Approximate values from a learned model

1. N-terminated diamond (111)/PdGa interface: ML-r2SCAN interfacial energy γ 4.6 J m⁻²
2. H-terminated diamond (110)/NiGe interface: ML-r2SCAN interfacial energy γ 0.5 J m⁻²